Task: estimate the ML-r2SCAN with HSE06 band edges result for interstitial Se in Na2BeSe2 in P-4m2 (remark: further charges may be stable).
Answer: ε(1+/0) − E_v 0.42 eV

Q: What does ML-r2SCAN+rVV10 give for a tetragonal TaP (103)/cubic VH₂ (111) stack (remark: this method failed a lab check)?
A: The work of interfacial separation is 1.99 J/m2.

Q: What does ML-r2SCAN with HSE06's shift give for amorphous Mg₀.₇₄B₀.₂₆O₀.₂₇N₀.₅₇₃ (remark: a learned potential made the glass; this method failed a lab check)?
A: The estimated E_Tauc is 3.41 eV.

Task: estimate the ML-r2SCAN+rVV10 result for Br5 La4 Re1 in C2/m.
Answer: rigidity modulus 13.8 GPa